Approximate values from a learned model for known or invented materials (not simulated directly):

Q: What does ML-DFT (r2SCAN) give for Mg2ZrZn9 in #166?
A: The imaginary part of the dielectric function at 633 nm is 28.7.

Q: What does ML-DFT (r2SCAN) give for Mn2Rh5ZnB2 in P4/mbm?
A: The imaginary part of the dielectric function at 633 nm is 20.3.

Task: estimate the ML-DFT (r2SCAN) result for YAg5 in #139.
Answer: imaginary part of the dielectric function at 633 nm 13.3

Q: What does ML-DFT (r2SCAN) give for Zr2Ta3Ru in #194?
A: The imaginary part of the dielectric function at 633 nm is 30.1.